1. FeTl<sub>2</sub>KF<sub>6</sub> in Fm-3m: ML-r2SCAN+U hole DOS effective mass 7.4 mₑ
2. Ag<sub>4</sub>NpCs<sub>2</sub>GeSe<sub>4</sub>O<sub>4</sub> in P-1: ML-DFT-r2SCAN hole DOS effective mass 3.80 mₑ
3. Na<sub>6</sub>Cd<sub>3</sub>SiSn<sub>2</sub>Se<sub>12</sub> in P4<sub>2</sub>nm: ML-DFT-r2SCAN hole DOS effective mass 2.49 mₑ
4. K<sub>3</sub>La<sub>2</sub>H<sub>16</sub>CN<sub>9</sub> in P2<sub>1</sub>: ML-DFT-r2SCAN hole DOS effective mass 8.1 mₑ
5. PaBiNa<sub>2</sub>O<sub>6</sub> in I-4: ML-DFT-r2SCAN hole DOS effective mass 7.3 mₑ
6. Ag<sub>2</sub>La<sub>4</sub>H<sub>2</sub>O<sub>8</sub> in P2<sub>1</sub>/c: ML-r2SCAN+rVV10 hole DOS effective mass 5.1 mₑ
7. PdRb<sub>2</sub>Br<sub>3</sub>F in Amm2: ML-r2SCAN+rVV10 hole DOS effective mass 6.3 mₑ
8. erbium oxyfluoride in Pnma: ML-DFT-r2SCAN hole DOS effective mass 4.9 mₑ